crystal & theory & remark & effective work function (EWF) [eV] \\
\hline
Ca3V/a-ZrO2 gate stack & ML-r2SCAN & a learned potential made the glass; this method failed a lab check & 3.55 \\
crystalline TiZrN2 on amorphous HfSiO4 with 4.5 O/nm² between them & ML-r2SCAN & a learned potential made the glass; this method failed a lab check & 4.91 \\
Ni3Zr/a-HfO2 gate stack & ML-r2SCAN & a learned potential made the glass; this method failed a lab check & 3.91 \\
Mg3Al/a-HfSiO4 gate stack & ML-r2SCAN & a learned potential made the glass; this method failed a lab check & 3.66 \\
Ta3Co/a-HfO2 gate stack & ML-r2SCAN & a learned potential made the glass; this method failed a lab check & 3.77 \\
Pd3Ta on amorphous ZrO2 & ML-r2SCAN & a learned potential made the glass; this method failed a lab check & 4.36 \\
Y3Bi/a-HfO2 gate stack & ML-r2SCAN & a learned potential made the glass; this method failed a lab check & 3.24 \\
IrRu/a-ZrO2 gate stack & ML-r2SCAN & a learned potential made the glass; this method failed a lab check & 4.62 \\
largely disordered AlZn on amorphous ZrO2 with 7 O/nm² between them & ML-r2SCAN & a learned potential made the glass; this method failed a lab check & 3.68 \\
Tc3W on amorphous ZrO2 with 4.5 O/nm² between them & ML-r2SCAN & a learned potential made the glass; this method failed a lab check & 4.46 \\
largely disordered MoY/a-ZrO2 gate stack & ML-r2SCAN & a learned potential made the glass; this method failed a lab check & 3.52 \\
crystalline Nb3VN4/a-HfSiO4 gate stack & ML-r2SCAN & a learned potential made the glass; this method failed a lab check & 4.04 \\
Cu3Mo on amorphous SiO2 & ML-r2SCAN & a learned potential made the glass; this method failed a lab check & 4.02 \\
GaNb/a-HfO2 gate stack, with 2 interfacial O atoms per nm² & ML-r2SCAN & a learned potential made the glass; this method failed a lab check & 4.30 \\
BaCu/a-HfSiO4 gate stack & ML-r2SCAN & a learned potential made the glass; this method failed a lab check & 3.66 \\
Co3Mo on amorphous SiO2 & ML-r2SCAN & a learned potential made the glass; this method failed a lab check & 4.23 \\
crystalline Mo3TiN4/a-Al2O3 gate stack & ML-r2SCAN & a learned potential made the glass; this method failed a lab check & 3.62 \\
largely disordered SrZr/a-Al2O3 gate stack, with 2 interfacial O atoms per nm² & ML-r2SCAN & a learned potential made the glass; this method failed a lab check & 3.16 \\
crystalline AgMoN2/a-Al2O3 gate stack & ML-r2SCAN & a learned potential made the glass; this method failed a lab check & 4.22 \\
Sn3Ti/a-HfSiO4 gate stack, with 2 interfacial O atoms per nm² & ML-r2SCAN & a learned potential made the glass; this method failed a lab check & 4.46 \\
MoCu/a-Al2O3 gate stack & ML-r2SCAN & a learned potential made the glass; this method failed a lab check & 3.99 \\
crystalline Ta3Zn on amorphous ZrO2 & ML-r2SCAN & a learned potential made the glass; this method failed a lab check & 3.67 \\
CaTi on amorphous HfO2 & ML-r2SCAN & a learned potential made the glass; this method failed a lab check & 3.27 \\
AgSi/a-HfSiO4 gate stack & ML-r2SCAN & a learned potential made the glass; this method failed a lab check & 4.22 \\